Values estimated by a neural network for known or invented materials (not calculations):

Formula	Theory	Remark	Static relative permittivity ε_r
a-Si–Ba–Ca–O (23.7 at.% Si, 8 at.% Ba, 6.5 at.% Ca and 61.8 at.% O)	ML-DFT-r2SCAN	a learned potential made the glass	8.2
amorphous La8Zn12As5Se75	ML-DFT-r2SCAN	a learned potential made the glass	13.1
amorphous W67Ta14Zn12Ge7 oxide	ML-DFT-r2SCAN	a learned potential made the glass	11.1
a-TiNH (atomic ratio Ti:N:H = 43:19:38, 1.956 g/cc)	ML-DFT-r2SCAN	a learned potential made the glass	16.2
a-Zr–Hf–Mg–Y–O (17.8 at.% Zr, 8.4 at.% Hf, 8 at.% Mg, 2.2 at.% Y and 63.6 at.% O)	ML-DFT-r2SCAN	a learned potential made the glass	20.4
a-Hf–Ge–Si–O (17.3 at.% Hf, 11.7 at.% Ge, 4.3 at.% Si and 66.7 at.% O)	ML-DFT-r2SCAN	a learned potential made the glass	11.7
a-Ge–Al–Hf–O (21.2 at.% Ge, 12.4 at.% Al, 1.8 at.% Hf and 64.6 at.% O)	ML-DFT-r2SCAN	a learned potential made the glass	7.9
amorphous Si60Ca26Ta14 oxynitride with 59% N	ML-DFT-r2SCAN	a learned potential made the glass	11.4
a-Si–Ti–O–N (32.2 at.% Si, 8 at.% Ti, 18.5 at.% O and 41.3 at.% N)	ML-DFT-r2SCAN	a learned potential made the glass	10.1
a-PTeS (atomic ratio P:Te:S = 8:50:42)	ML-DFT-r2SCAN	a learned potential made the glass	22.9
a-Ta–O–N (30 at.% Ta, 60.2 at.% O and 9.8 at.% N)	ML-DFT-r2SCAN	a learned potential made the glass	21.4
a-Sn–Zr–Al–O (21.6 at.% Sn, 7.2 at.% Zr, 5.5 at.% Al and 65.8 at.% O)	ML-DFT-r2SCAN	a learned potential made the glass	15.1
a-Zr–Sc–Si–O (18.3 at.% Zr, 11.6 at.% Sc, 5.3 at.% Si and 64.7 at.% O)	ML-DFT-r2SCAN	a learned potential made the glass	19.0
a-Hf–Si–Al–Lu–O (14.9 at.% Hf, 8.1 at.% Si, 7.4 at.% Al, 5 at.% Lu and 64.6 at.% O)	ML-DFT-r2SCAN	a learned potential made the glass	11.9
a-In–Sn–Ge–O (17 at.% In, 15.9 at.% Sn, 3.3 at.% Ge and 63.8 at.% O)	ML-DFT-r2SCAN	a learned potential made the glass	15.0
amorphous Ga25Ta31S22Se22	ML-DFT-r2SCAN	a learned potential made the glass	17.1
a-In–Zn–Ga–Sn–O (18.9 at.% In, 12.6 at.% Zn, 8 at.% Ga, 2.5 at.% Sn and 58 at.% O)	ML-DFT-r2SCAN	a learned potential made the glass	14.6
amorphous Nb44B35Te21 oxide	ML-DFT-r2SCAN	a learned potential made the glass	15.9
a-Zr–Nb–Si–Al–O (9.5 at.% Zr, 9.5 at.% Nb, 7.9 at.% Si, 5.9 at.% Al and 67.3 at.% O)	ML-DFT-r2SCAN	a learned potential made the glass	13.4
amorphous Si72Al11B10Ti7 oxide	ML-DFT-r2SCAN	a learned potential made the glass	4.35
amorphous Ni90Si10 oxide	ML-DFT-r2SCAN	a learned potential made the glass	11.2
amorphous Sc41Nb34Al25 oxide	ML-DFT-r2SCAN	a learned potential made the glass	18.9
amorphous Ge65N35 at 2.652 g/cm³	ML-DFT-r2SCAN	a learned potential made the glass	18.7
a-Zn–Ta–Y–O–N (22.4 at.% Zn, 15.8 at.% Ta, 3.3 at.% Y, 42.2 at.% O and 16.4 at.% N)	ML-DFT-r2SCAN	a learned potential made the glass	19.0